# Learned estimates of DFT results for real and hypothetical materials (not calculations)

ML-r²SCAN+rVV10 run on rhombohedral PtCoO₂(0001) on a cubic YZn(110) substrate finished: contact potential across the interface = 1.84 eV
ML-r²SCAN+rVV10 run on orthorhombic HfSi(210) on a monoclinic Ni₃Sn₄(100) substrate finished: contact potential across the interface = -0.10 eV
ML-r²SCAN+rVV10 run on tetragonal Pt₂Si(112) on a hexagonal HfB₂(101̄1) substrate finished: contact potential across the interface = 0.98 eV
ML-r²SCAN+rVV10 run on cubic TiW(100) [bcc (100)] on a hexagonal BaAg₅(112̄1) substrate finished: contact potential across the interface = 0.20 eV
ML-r²SCAN+rVV10 run on rhombohedral Ni₃Se₂(101̄1) on a cubic Pd(100) substrate finished: contact potential across the interface = -0.56 eV
ML-r²SCAN+rVV10 run on hexagonal Sr(0001) on a tetragonal MnAl(201) substrate, fit 4 finished: contact potential across the interface = -1.55 eV
ML-r²SCAN+rVV10 run on R-3m PtTe(0001) on Pm-3m BaMoO3(100) finished: contact potential across the interface = 1.74 eV
ML-r²SCAN+rVV10 run on hexagonal NbGe₂(101̄0) on a cubic ZrN(100) substrate finished: contact potential across the interface = 1.86 eV